Crystal, Space group, System, Theory, Remark, Result
As1 In8 P7, F-43m, -, ML-r²SCAN + spin-orbit coupling, -, linear spin-splitting coefficient for holes 0.0691 eV Å
Ba8 In2 Pd3, Cmmm, -, ML-DFT-r2SCAN, -, reflectivity at 450 nm 38.4 %
Hf2 N2 O1, I4/mmm, beryllium replacing nitrogen, ML-r²SCAN with HSE06 band edges, further charges may be stable, E_CBM - E(0/-) 0.18 eV
Ba1 Cr3 Ni14 Sb1, I4/mmm, -, ML-DFT-r2SCAN, -, reflectance dip wavelength 481 nm
ThAg2Sb2, P-3m1, -, ML-DFT-r2SCAN, -, centroid of the phonon DOS 98 cm^-1
H2 Na1 O6 P2 Ti1, Cmc21, -, ML-r²SCAN+U and HSE06, -, IR intensity of the most intense mode 1607 km/mol
Cs2Rb2PtO4, C2/m, -, ML-DFT-r2SCAN, -, phonon cutoff frequency 660 cm^-1
Cs6 O8 Pd3 Se27 Ti9 V2, C2/c, -, ML-DFT-r2SCAN, -, estimated band-gap deformation potential dE_g/d ln V 0.38 eV